To the reader: each result here is what a machine-learned model estimates the named functional would give, not a calculation or measurement. Some random noise has been added.

For H at an interstitial site as a nearest neighbour of Al on a host lattice site in germanium, surrogate HSE06 gives the neutral-pair binding energy as 1.1 eV.
For a single In atom replacing Ge in the first coordination shell of interstitial Cl in germanium (remark: all defects neutral), surrogate HSE06 gives the defect-pair binding energy as about 0.8 eV.
Going by surrogate HSE06, the neutral-pair binding energy (positive when the pair is more stable than its separate neutral parts) for the nearest-neighbour pair of one Au atom in an interstitial position and Nb substituting for Ge in SiGe (F-43m) should be 3.3 eV.
Surrogate HSE06 | Zn occupying one Ge site in the first coordination shell of the O_i defect in germanium | complex binding energy (sum of the two neutral formation energies minus that of the neutral pair) | 0.3 eV
The surrogate HSE06 value of the interstitial trapping energy (energy before capture minus energy after, neutral charge states throughout) for the Na_i defect trapped by a vacancy with three Be on neighbouring lattice sites in germanium is 2.7 eV.
The binding energy (neutral pair relative to its separate neutral parts, positive if bound) obtained with surrogate HSE06 for the 1NN complex of substitutional Mg with the Li interstitial in germanium is about 1.81 eV.
